Crystal & Functional & Energy per unit interface area [J/m²] \\
\hline
ErZn12 on AlGaN2(000-1) & ML-r²SCAN & 1.39 \\
NbO–Si(111) interface & ML-r²SCAN & -0.48 \\
Sc$_{3}$In–AlSb(110) interface & ML-r²SCAN & -0.36 \\
Sc$_{5}$Si$_{3}$–Si(110) interface & ML-r²SCAN & 0.71 \\
TaB–Si(001) interface, with Te segregated at the interface & ML-r²SCAN & 1.98 \\
NiAl on Si(111) & ML-r²SCAN & 0.78 \\
ZrOs2 on InAlAs2(001) & ML-r²SCAN & 0.60 \\
Nb$_{3}$Os–CdS(10$\bar{1}$0) interface & ML-r²SCAN & 0.39 \\
Ti$_{2}$In$_{5}$–GaAs(001) interface & ML-r²SCAN & 0.64 \\
HfPd3 on 3C-SiC(001) & ML-r²SCAN & 1.74 \\
MnSb–Si(111) interface & ML-r²SCAN & 1.61 \\
Ti$_{5}$Sn$_{3}$–GaP(001) interface & ML-r²SCAN & -0.26 \\